| crystal | space group | system | method | remark | result |
|---|---|---|---|---|---|
| amorphous Si27La18Te46Se9 | - | - | ML-r2SCAN+rVV10 | a learned potential made the glass | formation energy -0.52 eV/atom |
| As3 Ge2 Zn1 | Cc, No. 9 | - | ML-r2SCAN | - | shear modulus 30.1 GPa |
| Li5PbGa3F18 | P321 | - | ML-r2SCAN and r2SCAN+rVV10 | - | static dielectric constant 7.3 |
| Rh2Sb/AlAs(001) Schottky junction | - | - | ML-r2SCAN | - | interface energy 0.53 J/m² |
| Cl10 Rb3 Re2 S1 | I4/mmm, No. 139 | - | ML-HSE06 | - | predicted band gap 1.19 eV |
| Mo1 O6 Ra2 Y1 | P4/m, No. 83 | - | ML-r2SCAN+U | - | hole mass 4.3 m_e |
| P21 Te2O5(001) on Fm-3m SrF2(110) | - | - | ML-r2SCAN+rVV10 with HSE06 band edges | - | valence offset (film less substrate) 0.88 eV |
| ordered Mg0.5Hg0.5Te | R3m, No. 160 | v_{Hg} defect | ML-HSE06 | further charges may be stable | transition level above valence band (0/-1) 0.33 eV |
| MgGa2 on SiGe(001) | - | - | ML-r2SCAN | - | interface energy 0.66 J/m² |
| non-crystalline 28.4Al2O3–34GeO2–13.5La2O3–24.1ZrO2 (mol%) | - | - | ML-r2SCAN+rVV10 | a learned potential made the glass | Young's modulus 105 GPa |
| Pd(001) on ZnO(11−20) (wurtzite structure) | - | - | ML-r2SCAN+rVV10 with HSE06 band edges | - | electron barrier 0.53 eV |
| La1 P1 Se1 Sr1 | R3m, No. 160 | v_{Se} defect, growth conditions most conducive to defect formation | ML-r2SCAN+rVV10 with HSE06 band edges | further charges may be stable | formation energy with Fermi level in mid gap -0.38 eV |
| O13 Pb4 Sb1 Sn2 V1 | P2_1, No. 4 | - | ML-r2SCAN | - | static dielectric constant 47.3 |
| amorphous La0.6Si0.4O1.7 on Si | - | - | ML-r2SCAN with hybrid band edges | a learned potential made the glass; this method failed a lab check | electron barrier 2.37 eV |
| Pd(001) on Ta-ended TaN(10−12) (tungsten carbide structure) | - | - | ML-r2SCAN+rVV10 | this method failed a lab check | work of separation 4.99 J/m² |
| C20H14O2 | P-1, No. 2 | Cl_{O} defect | ML-HSE06 | further charges may be stable | transition level above valence band (+1/0) 1.29 eV |